A fitted model's guesses for real and hypothetical materials (not first-principles results).

an ML model of a dielectric-dependent hybrid + spin-orbit coupling predicts that the β-Al0.5In0.25Ga1.25O3–β-AlIn0.25Ga0.75O3 heterointerface on a (001) β-Al0.5In0.25Ga1.25O3 substrate (remark: this method failed a lab check) has a hole barrier from the first layer into the second of 0.2 eV.
ML-HSE06 predicts that the (110) surface of SnO2 (P42/mnm) (from the bulk band edges) has an ionization energy of 9.2 eV.
ML-r2SCAN gives NbSc on amorphous ZrO2 with 4.5 O/nm² between them (remark: a learned potential made the glass; this method failed a lab check) an effective work function of 3.5 eV.
ML-HSE06 on a learned potential's paths gives O diffusing interstitially in orthorhombic CTiO3 (Pnma) (ion charge: -2, path: the easiest) a migration barrier of 0.4 eV.
ML-r²SCAN+rVV10 gives amorphous Si48N40H12 at 3.070 g/cm³ (remark: a learned potential made the glass) a formation energy of -0.6 eV/atom.
ML-r2SCAN predicts that Pd3Ni on amorphous Al2O3 (remark: a learned potential made the glass; this method failed a lab check) has an effective work function of 4.9 eV.
ML-r²SCAN+rVV10 with HSE06 band edges gives Sb2Se3(100) [Pnma]/CaSO4(100) [Cmcm] a valence offset (film less substrate) of 3.2 eV.
ML-r²SCAN+rVV10 predicts that RbZnInTe6Se6 (Cc) has a bulk modulus of 18 GPa.
ML-r²SCAN with HSE06 band edges gives Zr3Au on Si(001), with segregated Ga (remark: this method failed a lab check) an electron barrier of 0.3 eV.
ML-r2SCAN gives tetragonal Ti6NiAg (I4/mmm) an estimated band gap of 0.0 eV.
ML-r²SCAN with HSE06 band edges predicts that ZrSi on AlN(000-1) (remark: this method failed a lab check) has an electron barrier of 2.2 eV.
ML-r²SCAN+rVV10 predicts that tetragonal KSrSe2 (P4/mbm) has a mean lattice thermal conductivity with one isotope of each element at 300 K by the Boltzmann equation in r2SCAN of 2.1 W/(m K).
ML-r²SCAN+rVV10 with HSE06 band edges predicts that Zn(10-10)/ML MoS2 (remark: this method failed a lab check) has an electron barrier of 0.5 eV.
ML-r²SCAN+rVV10 predicts that monoclinic Ag2Pb2US6 (C2/m) (temperature: 300) has a mean lattice thermal conductivity with one isotope of each element at 300 K by the Boltzmann equation in r2SCAN of 0.8 W/(m K).
ML-r2SCAN gives tetragonal KLaSn (P4/nmm) a formation energy of -0.5 eV/atom.
ML-r2SCAN gives the orthorhombic Ni2Si(101) surface a surface energy of 2.0 J/m2.
ML-r²SCAN+rVV10 predicts that trigonal Mn2TiSe6 (P-3m1) has a formation energy of -0.9 eV/atom.
ML-PBEsol predicts that the (100) surface of Co2CuGe3 (P21) has a surface energy of 1.3 J/m2.
ML-r2SCAN predicts that orthorhombic Sm2SnS5 (Pnma) (at 300 K) has an isotopically pure lattice thermal conductivity of 2.9 W/(m K).
ML-r²SCAN+rVV10 gives amorphous SrO-ZrO2-SiO2 (molar ratio 60:31:9) (remark: a learned potential made the glass) a formation energy of -3.4 eV/atom.
an ML model of a dielectric-dependent hybrid + spin-orbit coupling gives the La0.5Bi0.5Ga0.25Sc0.75O3–LaAl0.75In0.25O3 heterointerface on a (001) SrTiO3 substrate (remark: this method failed a lab check) a hole barrier from the first layer into the second of 1.0 eV.
ML-r2SCAN gives the orthorhombic La3GaO6(311) surface (Cmc21) an ionization energy of 5.0 eV.
ML-r²SCAN+rVV10 gives the monoclinic ScIn11N12(130) surface (Cm) a surface energy of 1.8 J/m2.
ML-HSE06 gives a Ga interstitial (Ga_i) in monoclinic Y2GaF5 (C2/c) (remark: further charges may be stable) a transition level above valence band (0/-1) of 2.2 eV.
ML-r²SCAN+rVV10 predicts that monolayer BiOCl on Co(10-10) has a unrelaxed work of separation of 0.5 J/m².
ML-r2SCAN gives hexagonal CaC18 (P-62m) a phonon-limited resistivity at 300 K of 8 μΩ cm.
ML-r2SCAN gives SrZnGa2S5 (P212121) a shear modulus of 26 GPa.
ML-r²SCAN+rVV10 with HSE06 band edges gives the wolframite-structured ZnWO4(010)/Pt(111) interface an electron barrier of 1.3 eV.
ML-r2SCAN predicts that tetragonal ZnIn2SiP4 (I-42m) has a bulk modulus of 79 GPa.
ML-r2SCAN predicts that Rb3RuAs7 (Fmm2) has a mean electron effective mass of 1.0 m_e.
ML-r2SCAN gives tetragonal MnAuZnGa (P-4m2) a shear modulus of 26 GPa.
ML-HSE06 on a learned potential's paths predicts that S diffusion via vacancies in rhombohedral ZnS (R3m) (ion charge: -2, path: the easiest) has a migration barrier of 1.7 eV.